The (10-10) surface of Sc6CoAs2 (P-62m) was studied in ML-DFT (PBEsol), where its E_surf equals 1.15 J m-2.
Within ML-DFT (PBEsol), Mn3LuAs (221) (Pm-3m) is found to have an E_surf of 1.92 J m-2.
The (201) surface of RbAlTiO4 (Pna21) was studied in ML-DFT (r2SCAN), where its E_surf equals 0.93 J m-2.
The (30-31) surface of CoIr3 (P63/mmc) was studied in ML-DFT (r2SCAN), where its E_surf equals 2.61 J m-2.
Within ML-DFT (r2SCAN), TlMnRbTe2 (150) (Cmce) is found to have an E_surf of 0.21 J m-2.
NbZrO4 (112) (P21212) was studied in ML-DFT (r2SCAN), where its E_surf equals 1.17 J m-2.
Pd8CaBa3 (0001) (R3m) was studied in ML-DFT (r2SCAN), where its E_surf equals 0.81 J m-2.
Within ML-DFT (r2SCAN), Ru3Mn5 (010) (Cmmm) is found to have an E_surf of 2.27 J m-2.
KNdGe3Mo2S10 (011) (P21) was studied in ML-r2SCAN+rVV10, where its E_surf equals 0.51 J m-2.
Ga2Hf (110) (Imma) was studied in ML-DFT (r2SCAN), where its E_surf equals 1.33 J m-2.
Within ML-DFT (r2SCAN), TlB2C6 (10-11) (P6/mmm) is found to have an E_surf of 1.40 J m-2.
Within ML-DFT (r2SCAN), WSr3Te5 (012) (Pmm2) is found to have an E_surf of 0.29 J m-2.